# Properties predicted by machine learning for possibly hypothetical materials

ML-RPBE gives the (10-110) surface of Co3Ir2Zn4V (R-3m, #166) an energy of sulfur adsorption with the revised Perdew–Burke–Ernzerhof (RPBE) functional of -1.94 eV. ML-RPBE gives the (11-21) surface of W2B (P-31m, #162) a RPBE-calculated adsorption energy E_ads for CO of -1.95 eV. ML-BEEF-vdW, on RPBE's structures predicts that the (0001) surface of Y2Sn2Te5 (P-3m1, #164) has a CO adsorption energy (BEEF-vdW) of -0.10 eV. ML-RPBE gives the (10-14) surface of Ta3Mo4 (R-3m, #166) an energy of nitrogen adsorption with the revised Perdew–Burke–Ernzerhof (RPBE) functional of -1.93 eV. an ML model of the study of adsorption in HSE06 (starting from r²SCAN's structures) gives the (100) surface of CoTaO3 (C2/m, #12) a ΔE_ads(NH3) at the HSE06 level of -0.96 eV. ML-RPBE gives the (102) surface of Ho2NiIn (P4/mmm) a RPBE-calculated adsorption energy E_ads for CO of -1.47 eV. an ML model of the study of adsorption in HSE06+D4 (starting from r²SCAN's structures) predicts that the (301) surface of Tb2InGe2 (P4/mbm, #127) has an energy of adsorption of H2O from the D4-corrected HSE06 hybrid functional of -0.97 eV. ML-RPBE predicts that the (40-1) surface of CoTaO4 (C2/m, #12) has a RPBE-calculated adsorption energy E_ads for CO of -1.01 eV.